Rough figures, taken from calculations and perturbed at random

Within approximate HSE06, a single Ta atom replacing Hf as a nearest neighbour of the Y-on-Hf substitution in monoclinic HfO2 is found to have a binding energy (positive if they attract) (Ta_Hf(+1) + Y_Hf(0) → Ta_Hf–Y_Hf(+1)) of 0.44 eV.
Within approximate HSE06, a complex of fluorine substituting for oxygen and magnesium at an aluminum site in rhombohedral LaAlO3 is found to have a complex binding energy for total charge 0 of 0.94 eV.
Within approximate HSE06, a single Ta atom replacing Zr paired with the Zr monovacancy at nearest-neighbour distance in monoclinic ZrO2 (remark: the host may rearrange around Ta_Zr–v_Zr(0); the host may rearrange around v_Zr(0); v_Zr can rearrange into a lower defect) is found to have a binding energy in the neutral charge state of 3.17 eV.
Within approximate HSE06, the Ca_Ga substitutional defect paired with the N vacancy at nearest-neighbour distance in wurtzite GaN (P63mc) is found to have a neutral-state association energy of 4.24 eV.
Within approximate HSE06, the first-neighbour pair formed by Be occupying one Si site and a single Ti atom replacing Si in 4H-SiC is found to have a binding energy associated with Be_Si(-2) + Ti_Si(0) → Be_Si–Ti_Si(-2) of -0.08 eV.
A C_N substitution paired with C substituting for N in wurtzite AlN (P63mc) was studied in approximate HSE06, where its binding energy of the pair in charge state -1 equals 0.39 eV.
Within approximate HSE06, the 1NN complex of an empty O lattice site with Cl occupying one O site in alpha-Al2O3 is found to have a pair binding energy (Cl_O(+1) + v_O(+2) → Cl_O–v_O(+3)) of -0.37 eV.
Within approximate HSE06, a complex of the Hf_Y substitutional defect and a single Ca atom replacing Y at nearest-neighbour separation in cubic Y2O3 (Ia-3) is found to have a binding energy of the complex formed via Ca_Y(0) + Hf_Y(+1) → Ca_Y–Hf_Y(+1) of -0.22 eV.
Within approximate HSE06, Be on B's site next to S on N's site in cubic BN is found to have a binding energy for Be_B(-1) + S_N(+1) → Be_B–S_N(0) of 0.89 eV.
Substitutional Ge on the La site adjacent to substitutional Ge on the La site in hexagonal La2O3 was studied in approximate HSE06 (remark: the host may rearrange around Ge_La–Ge_La(+3)), where its binding energy (positive if they attract) (Ge_La(+1) + Ge_La(+1) + h⁺ → Ge_La–Ge_La(+3)) equals 0.39 eV.
Within approximate HSE06, substitutional Si on the As sublattice paired with a V_Ga vacancy in cubic GaAs (remark: Si_As–v_Ga(0) can rearrange into a lower defect; Si_As–v_Ga can rearrange into a lower defect; v_Ga can rearrange into a lower defect) is found to have a binding energy (positive if they attract) (Si_As(-1) + v_Ga(0) + h⁺ → Si_As–v_Ga(0)) of 1.23 eV.
The Mg_C-N_C complex in C (Fd-3m) was studied in approximate HSE06, where its complex binding energy with E_F at the conduction band's bottom equals 1.96 eV.
Within approximate HSE06, C on the P sublattice next to Be on the In sublattice in cubic InP (F-43m) is found to have a binding energy of the -2 complex of -0.49 eV.
Within approximate HSE06, the first-neighbour pair formed by Ta on the Hf sublattice and a single La atom replacing Zr in HfZrO4 (Pc) (an ordered alloy) is found to have a binding energy (attraction positive) for La_Zr(-1) + Ta_Hf(+1) → La_Zr–Ta_Hf(0) of 0.52 eV.
Within approximate HSE06, Zr at an In site beside substitutional W on the In sublattice in bixbyite In2O3 (Ia-3) is found to have a E_B (neutral) of -0.29 eV.
Within approximate HSE06, the F_O substitutional defect adjacent to the V_O defect in anatase (TiO2) is found to have a stabilization energy of the pair in F_O(+1) + v_O(+2) → F_O–v_O(+3) of -0.48 eV.